Estimates, from a fitted model

For each compound: ML-estimated energy gap [eV]; ML-estimated bulk modulus B [GPa]; ML-estimated enthalpy of formation [eV per atom]; ML-estimated total thermal conductivity [W/(m K)]
Cs₂Ge₀.₉₈Si₀.₀₂O₃ 4.71 38.3 -2.04 1.1
RbLu(SeO3)2 4.93 31.4 -1.98 1.6
Bi₂ZnK₂S₅ 1.62 29.4 -0.82 0.63
In₁.₂Al₀.₈Se₃ 2.28 34.2 -0.85 0.9
Ta₃EuLaSbO₁₃ 3.69 157 -3.11 2.7
Mg0.99Zn0.01F2 12.13 103 -3.89 19
LaGaAg₂Te₄ 0.83 39.0 -0.72 0.56
KNbS₀.₂Se₁.₈O₇ 3.91 29.4 -1.79 1.4
CsScS1.5Se0.5 (R-3m) 2.78 47.8 -1.98 1.4
Os₃Tb₄Ba₃S₁₅ 0.80 65 -1.64 1.2
Ta3Cl8 1.24 26.3 -1.44 2.4
Sm₃YTe₃O₃ 1.50 67 -2.83 2.0
K₂MnSe₂N₆ 2.60 21.2 -0.11 2.0
Ga₂HgTe₄ 1.30 32.2 -0.38 1.3
In₀.₇Ga₀.₃P 1.71 73 -0.40 16
In0.74Ga0.26Sb0.2As0.8 0.40 60 -0.27 5.0
BaRbB₅O₉ 4.28 36.7 -2.77 2.6
AgEuScS₃ 1.78 64 -1.79 1.1
Cu₀.₅₅Ga₀.₇₂Ge₀.₂₈S₂ 2.35 58 -0.71 2.1
Li₆Br₂.₉₆Cl₀.₀₄N 3.17 28.6 -1.23 1.4
GaP₀.₅Sb₀.₅ 1.46 73 -0.35 11
S0.03Te0.97 0.40 19.5 -0.02 1.5
In2SnPbSe6 1.29 31.3 -0.52 0.55
EuHgGe₀.₈Sn₀.₂Se₄ 1.95 35.7 -0.92 0.66
BiOCl₀.₂Br₀.₈ 2.77 45.8 -1.23 0.9
SrZnOF 3.17 80 -2.79 2.9
CaTi0.89Zr0.11S3 0.92 71 -1.83 0.9
Bi₁.₈₁Sb₀.₁₉Se₃ 0.56 39.4 -0.28 0.68
Y₂Te₃ 1.15 39.1 -1.61 1.7
AgI₀.₈Br₀.₂ (Fm3̄m, No. 225) 2.32 27.8 -0.34 0.21
Au2I4O13 2.42 31.7 -0.24 1.6
Hf₀.₁Zr₀.₉SiO₄ 7.03 231 -3.53 10